Rough figures, taken from calculations and perturbed at random

| Formula | Case | Functional | (−2/0) level relative to the valence band maximum [eV] |
|---|---|---|---|
| baddeleyite-type hafnium(IV) oxide | Sc–H defect pair (Sc_Hf–H_i) | approximate DFT-HSE06 | 3.92 |